Neural-network predictions for possibly hypothetical materials

Within ML-r2SCAN+rVV10 with HSE06 band edges, the interface between RuAl(110) and V2O5(001) is found to have an electron barrier of 0.41 eV.
Within ML-r2SCAN+rVV10, a-Ag23Mg18S59 (remark: a learned potential made the glass) is found to have a Young's modulus of 42.0 GPa.
the B impurity in HCP Co at T = 700 K was studied in ML-r²SCAN, where its free energy of segregation to grain boundaries equals -1.29 eV.
orthorhombic BiSbSe3 in Pnma was studied in ML-r²SCAN, where its shear modulus equals 10.7 GPa.
Within ML-r2SCAN+rVV10, amorphous Ge23As35Se23Te19 (remark: a learned potential made the glass) is found to have a density of 4.83 g/cm³.
Within ML-r²SCAN, orthorhombic LaRh3SnB in Cmcm (remark: without LO-TO splitting) is found to have a highest zone-center phonon of 606 cm-1.
the interface between NiAl(110) and SnO2(100) was studied in ML-r2SCAN+rVV10 (remark: this method failed a lab check), where its work of separation equals 2.11 J/m².
cubic ZnAg in Pm-3m was studied in ML-GGA-PBEsol, where its resistivity at 300 K equals 4.7 μΩ cm.
Within ML-r2SCAN+rVV10, a-Si0.81B0.19O1.248N0.438 (remark: a learned potential made the glass) is found to have a Young's modulus of 91 GPa.
The (10-11) facet of hexagonal Sr2Zr3O8 in P-6m2 was studied in ML-RPBE, where its adsorption energy of O by RPBE equals 1.87 eV.
Within ML-r²SCAN, Y2Si4WN8 in C2/m is found to have a shear modulus of 97 GPa.
the β-Al0.25In0.25Ga1.5O3/β-In0.5Al1.5O3 heterojunction, (001) orientation, at the in-plane lattice constant of β-AlGaO3 was studied in an ML model of a dielectric-dependent hybrid + spin-orbit coupling (remark: this method failed a lab check), where its hole barrier from the first layer into the second equals 0.25 eV.
The (100) surface of CaPtSi3 in I4mm was studied in ML-r²SCAN, where its adsorption energy of NH3 by r2SCAN equals -0.97 eV.
Within ML-r2SCAN+rVV10, the (13-3) facet of monoclinic Ba7TiO2(O2)7 in Cm is found to have an ionization potential of 4.02 eV.
A pair of Rb_Ca and Ca_Rb antisite defects in tetragonal RbCa10Sb7 in P4/nmm (charge: 0) was studied in ML-r²SCAN, where its energy to exchange two nearby atoms equals 0.94 eV.
Within ML-r²SCAN, monoclinic Li3Se4 in C2 is found to have an electronic permittivity by r2SCAN of 7.60.